Neural-network predictions (not first-principles results)

We ran ML-r²SCAN on an amorphous SiO2/HfO2 gate stack with 50% Pr–50% Ta oxide dipole layer (remark: a learned potential made the glass; this method failed a lab check; the HfO2 is largely crystalline) and found that its ΔVt is -0.326 V.
When an amorphous SiO2/HfO2 gate stack with 75% Lu–25% Sm oxide dipole layer is calculated with ML-r²SCAN (remark: a learned potential made the glass; this method failed a lab check; the HfO2 is largely crystalline), the ΔVt is -0.300 V.
We ran ML-r²SCAN on an amorphous SiO2/HfO2 gate stack with 75% Be–25% Pm oxide dipole layer (remark: a learned potential made the glass; this method failed a lab check; the HfO2 is largely crystalline) and found that its ΔVt is -0.128 V.
When an amorphous SiO2/HfO2 gate stack with 75% Nb–25% Ho oxide dipole layer is calculated with ML-r²SCAN (remark: a learned potential made the glass; this method failed a lab check; the HfO2 is largely crystalline), the ΔVt is -0.146 V.
We ran ML-r²SCAN on amorphous SiO2/HfO2 with an oxide layer of 75% Y and 25% Be (remark: a learned potential made the glass; this method failed a lab check; the HfO2 is largely crystalline) and found that its ΔVt is -0.304 V.
We ran ML-r²SCAN on an amorphous SiO2/HfO2 gate stack with 75% Sr–25% W oxide dipole layer (remark: a learned potential made the glass; this method failed a lab check; the HfO2 is largely crystalline) and found that its ΔVt is -0.915 V.
When an amorphous SiO2/HfO2 gate stack with 75% Tc–25% Mg oxide dipole layer is calculated with ML-r²SCAN (remark: a learned potential made the glass; this method failed a lab check; the HfO2 is largely crystalline), the ΔVt is -0.256 V.
We ran ML-r²SCAN on an amorphous SiO2/HfO2 gate stack with 50% In–50% Nd oxide dipole layer (remark: a learned potential made the glass; this method failed a lab check; the HfO2 is largely crystalline) and found that its ΔVt is -0.383 V.
When an amorphous SiO2/HfO2 gate stack with 75% Gd–25% Mg oxide dipole layer is calculated with ML-r²SCAN (remark: a learned potential made the glass; this method failed a lab check; the HfO2 is largely crystalline), the ΔVt is -0.439 V.
We ran ML-r²SCAN on an amorphous SiO2/HfO2 gate stack with 50% P–50% La oxide dipole layer (remark: a learned potential made the glass; this method failed a lab check; the HfO2 is largely crystalline) and found that its ΔVt is -0.494 V.
When an amorphous SiO2/HfO2 gate stack with 75% In–25% Ta oxide dipole layer is calculated with ML-r²SCAN (remark: a learned potential made the glass; this method failed a lab check; the HfO2 is largely crystalline), the ΔVt is -0.116 V.
We ran ML-r²SCAN on an amorphous SiO2/HfO2 gate stack with 50% Ba–50% Tm oxide dipole layer (remark: a learned potential made the glass; this method failed a lab check; the HfO2 is largely crystalline) and found that its ΔVt is -0.888 V.